Compound  Functional  Interface dipole (ID) [eV]
BeS(111)B covered by Cu(111), lattice match 2  ML-r²SCAN+rVV10  0.0
SbI3(10-11) covered by Pd(111)  ML-r²SCAN+rVV10  0.3
BaB2Se6(001) covered by Cr(100)  ML-r²SCAN+rVV10  -1.0
SrF2(110) covered by RbH(100), lattice match 2  ML-r²SCAN+rVV10  -0.3
AgGaTe2(110) covered by BaAgP(0001)  ML-r²SCAN+rVV10  -2.9
Y2S3(10-1) covered by ZrW2(110)  ML-r²SCAN+rVV10  0.2
Lu2SiO5(11-1) covered by GaAs(100)  ML-r²SCAN+rVV10  1.2
Pnma SrHfO3(010) on P4/nmm SmSF(001)  ML-r²SCAN+rVV10  -0.9
CaSb2O6(11-20) covered by TaS2(0001)  ML-r²SCAN+rVV10  -0.1
hexagonal CuAlO2(11-20) covered by Lu2Si2O7(110)  ML-r²SCAN+rVV10  -0.1
SrMg2As2(0001) covered by AgYTe2(001)  ML-r²SCAN+rVV10  0.6
P213 ZrOS(100) on Fd-3m Si(100)  ML-r²SCAN+rVV10  -1.3
hexagonal InSb(10-10) covered by SnO2(100)  ML-r²SCAN+rVV10  1.4
Pnma GdGaO3(110) on C2/c ZnSiO3(010)  ML-r²SCAN+rVV10  -0.7
KSmS2(0001) covered by HfS2(0001)  ML-r²SCAN+rVV10  2.9
TlInS2(0001) covered by MgIn2S4(100)  ML-r²SCAN+rVV10  1.0
KNiF3(100) covered by K(100)  ML-r²SCAN+rVV10  -1.5
CaP(10-10) covered by Nb3Si(100)  ML-r²SCAN+rVV10  1.0
trigonal SiO2(10-10) covered by HfC(100)  ML-r²SCAN+rVV10  -2.4
BaO(100) covered by Ta2C(01-11)  ML-r²SCAN+rVV10  3.6
trigonal La2O3(0001) covered by CoSi2(111)  ML-r²SCAN+rVV10  2.3
ZnO(11-20) covered by CaS(100)  ML-r²SCAN+rVV10  -0.9
RuAs2(010) covered by TiN(100)  ML-r²SCAN+rVV10  -2.1
hexagonal CdSe(11-20) covered by CaMg2Sb2(0001)  ML-r²SCAN+rVV10  -1.1